Surrogate-model predictions for possibly hypothetical materials:

NiSr4Ba (C2/c) | ML-PBEsol + SOC | resistivity at 300 K 60 μΩ cm
amorphous Ge18Sb20Te62 | ML-r2SCAN with HSE06's shift (remark: a learned potential made the glass; this method failed a lab check) | estimated Tauc gap 0.57 eV
Sr2Nb2O7(010) covered by SiTe2(01-11) | ML-r2SCAN+rVV10 (remark: this method failed a lab check) | work of separation 0.32 J/m²
MoN/Si(110) Schottky contact | ML-r2SCAN with HSE06 band edges (remark: this method failed a lab check) | electron barrier 0.39 eV
glassy 55.9SiO2·36.6CaO·7.5La2O3 | ML-r2SCAN (remark: a learned potential made the glass) | static dielectric constant 10.0
glassy 52La2O3·48Nb2O5 | ML-r2SCAN+rVV10 (remark: a learned potential made the glass) | formation energy -3.38 eV/atom
CrSr3F8 (Immm) | ML-r2SCAN+U | bulk modulus 71 GPa
β-Al1.25Ga0.75O3/β-Al0.5Ga1.5O3 on β-Al1.5Ga0.5O3(010) | an ML model of a dielectric-dependent hybrid + SOC (remark: this method failed a lab check) | hole barrier from the first layer into the second -0.15 eV
FeLi4F6 (P2_1/c) | ML-r2SCAN+U | estimated band gap 3.61 eV
Ca2Na2Si5O13 (P-1) | ML-r2SCAN | formation energy -3.03 eV/atom
amorphous Se74Al18Sc8 oxynitride with 30% N | an ML model of a learned potential | density 3.79 g/cm³
B9H28C9Br2 (P6_3/m) | ML-r2SCAN+rVV10 | electron effective mass 1.98 m_e
amorphous B43Si28Al19Ni10 oxide | ML-r2SCAN with HSE06's shift (remark: a learned potential made the glass; this method failed a lab check) | estimated Tauc gap 5.69 eV
BN (boron nitride) (P6_3mc), substitutional O on the N site | ML-r2SCAN with HSE06 band edges (remark: further charges may be stable) | transition level above valence band (0/-1) 6.10 eV
amorphous As44Mg36Al15Y5 oxide | an ML model of a learned potential | density 3.56 g/cm³
amorphous Si40Ca32Hf28 oxide | ML-r2SCAN+rVV10 (remark: a learned potential made the glass) | formation energy -3.34 eV/atom